Machine-learning estimates, not calculations

According to estimated r²SCAN+rVV10, a Ta$_2$AlC(0001) (P6$_3$/mmc)/ThRh$_3$(110) (Pm$\bar{3}$m) junction has a work of separation per unit area of 5.5 J m⁻².